Formula, Symmetry, System, Method, Result
cubic Cs2AgTlCl6, Fm-3m, -, ML-r2SCAN+rVV10, hole mass 0.60 m_e
rhombohedral Na4Y3AcS8, R-3m, -, ML-DFT-r2SCAN, hole mass 1.27 m_e
cubic Ac2Sn2O7, Fd-3m, carriers: holes, "ML-HSE06 with spin-orbit coupling where it matters, averaged at 300 K", mean hole mass in HSE06 1.87 mₑ
monoclinic Al3AsTe3, Cm, -, ML-r2SCAN+rVV10, hole mass 0.61 m_e
cubic MgTiIrAl, F-43m, -, ML-DFT-r2SCAN, hole mass 1.02 m_e
cubic Mg24HgZn7O32, Pm-3m, -, ML-DFT-r2SCAN, hole mass 1.06 m_e
orthorhombic LiAc2HS3, Immm, -, ML-DFT-r2SCAN, hole mass 0.89 m_e
trigonal Sr10(PO4)6S, P-3, -, ML-DFT-r2SCAN, hole mass 21.5 m_e
orthorhombic Bi14S16(SeS4)5, Aea2, -, ML-DFT-r2SCAN, hole mass 2.25 m_e
Si11H10At2N2O4, P-1, -, ML-r2SCAN+rVV10, hole mass 2.46 m_e
monoclinic Ca3Ga2N4, C2/c, -, "ML-HSE06 with spin-orbit coupling where it matters, averaged at 300 K, over all directions", mean hole mass in HSE06 0.76 mₑ
NbSiO4, Pnma, -, ML-DFT-r2SCAN, hole mass 7.4 m_e
BaInAsO, Pmc21, -, ML-DFT-r2SCAN, hole mass 0.55 m_e
tetragonal CaAs2, I4122, -, "ML-HSE06 with spin-orbit coupling where it matters, averaged at 300 K, over all directions", mean hole mass in HSE06 0.57 mₑ
orthorhombic CuRhSnS4, Imma, -, ML-DFT-r2SCAN, hole mass 1.26 m_e
monoclinic Ba5N2S2, C2/m, -, ML-r2SCAN+rVV10, hole mass 1.64 m_e
rhombohedral TlNi(BO3)2, R-3, -, ML-r2SCAN+U, hole mass 1.57 m_e
cubic Fr2NaSbCl6, Fm-3m, -, ML-r2SCAN+rVV10, hole mass 2.32 m_e
triclinic nickel stannate (NiSnO3), P-1, -, ML-r2SCAN+U, hole mass 5.5 m_e
triclinic NiGeF6, P1, -, ML-DFT-r2SCAN, hole mass 24.9 m_e
Cs4H2Te, Cmmm, -, ML-r2SCAN+rVV10, hole mass 1.93 m_e
NaLaBiSb3O11, P23, -, ML-DFT-r2SCAN, hole mass 4.9 m_e
monoclinic K2In2GeSe6, Cc, -, ML-DFT-r2SCAN, hole mass 1.79 m_e
tetragonal Fr3Na2F5, I4/mmm, -, ML-DFT-r2SCAN, hole mass 3.5 m_e
monoclinic K3Li3Y4Pa3Se15, P21, -, ML-r2SCAN+rVV10, hole mass 31.2 m_e
Cu2Ti3O7, P21/c, -, ML-DFT-r2SCAN, hole mass 8.2 m_e
triclinic CaV(BO3)2, P-1, -, ML-r2SCAN+U, hole mass 6.9 m_e
orthorhombic TaV2AgW3O17, Ima2, -, ML-DFT-r2SCAN, hole mass 5.6 m_e
Cs4Rb6SbO4F7, Pc, -, ML-DFT-r2SCAN, hole mass 8.9 m_e
rhombohedral ordered Cs0.5K0.375Na0.125Br, R-3m, -, ML-r2SCAN+rVV10, hole mass 3.9 m_e
monoclinic C8H12CdN6O4S2, P21/c, -, ML-r2SCAN+rVV10, hole mass 6.4 m_e
monoclinic InHfSbO6, C2, -, ML-DFT-r2SCAN, hole mass 4.2 m_e